Estimated by a model fitted to DFT

YZn(100)/SnO2(100); estimated r2SCAN+rVV10 (remark: this method failed a lab check: work of separation); interface separation energy: 4.8 J/m^2
TmTl(111)/Cs(110); estimated r2SCAN+rVV10; interface separation energy: 0.8 J/m^2
Nb4AlC3(0001)/TaNi2(001); estimated r2SCAN+rVV10; interface separation energy: 4.8 J/m^2
Ho(0001)/MgAg(110); estimated r2SCAN+rVV10; interface separation energy: 2.2 J/m^2
Li(110)/LiYF4(101); estimated r2SCAN+rVV10 (remark: this method failed a lab check: a work of adhesion's change between two substrates); work of interfacial separation per unit area: 0.7 J/m^2
TiRe(110)/LaMg2(111); estimated r2SCAN+rVV10; interface separation energy: 2.9 J/m^2
CoPt(100)/RuB2(100); estimated r2SCAN+rVV10; interface separation energy: 3.8 J/m^2
BAs(110)/Bi2MgO6(100); estimated r2SCAN+rVV10; interface separation energy: 4 J/m^2
Fd-3m LaRh2(100) on Fm-3m TiN(100); estimated r2SCAN+rVV10; interface separation energy: 2.1 J/m^2
LaRh2(100)/MgO2H2(0001); estimated r2SCAN+rVV10 (remark: this method failed a lab check: work of separation); interface separation energy: 1.1 J/m^2
TiC(100)/cubic HfO2(110); estimated r2SCAN+rVV10 (remark: this method failed a lab check: work of separation); interface separation energy: 1.2 J/m^2
In(101)/TaN(10-10) (P-6m2); estimated r2SCAN+rVV10; interface separation energy: 1.1 J/m^2
Cmcm LaRh(010) on Pm-3m KNiF3(100); estimated r2SCAN+rVV10 (remark: this method failed a lab check: work of separation); interface separation energy: 1.7 J/m^2
Sn(100)/InGaP2(001) [zincblende (100)]; estimated r2SCAN+rVV10 (remark: this method failed a lab check: work of separation); interface separation energy: 0.8 J/m^2
TiN(100)/BaSnO3(110); estimated r2SCAN+rVV10 (remark: this method failed a lab check: work of separation); interface separation energy: 2.3 J/m^2
HfSi(001)/Bi2O2Te(112); estimated r2SCAN+rVV10 (remark: this method failed a lab check: work of separation); interface separation energy: 1.9 J/m^2
P-6m2 WC(11-20) on Fm-3m RbI(100); estimated r2SCAN+rVV10 (remark: this method failed a lab check: work of separation); interface separation energy: 0.8 J/m^2
P63/mmc ScTe(10-10) on P4/mmm MnAl(001); estimated r2SCAN+rVV10; interface separation energy: 1.1 J/m^2
Cu3NbS4(100)/MgS(100); estimated r2SCAN+rVV10; interface separation energy: 0.8 J/m^2
V3B2(110)/CoSn2(101); estimated r2SCAN+rVV10; interface separation energy: 3.9 J/m^2
Ni5Ge3(100)/Y2SiO5(10-1); estimated r2SCAN+rVV10 (remark: this method failed a lab check: work of separation); interface separation energy: 1.4 J/m^2
Ga(010)/TeO2(101); estimated r2SCAN+rVV10 (remark: this method failed a lab check: a work of adhesion's change between two substrates); work of interfacial separation per unit area: 0.6 J/m^2
ScPt3(111)/tetragonal MoO2(100); estimated r2SCAN+rVV10; interface separation energy: 2.1 J/m^2
P-3m1 Ni2In3(10-10) on P63/m Nb3Se4(10-10); estimated r2SCAN+rVV10; interface separation energy: 1.5 J/m^2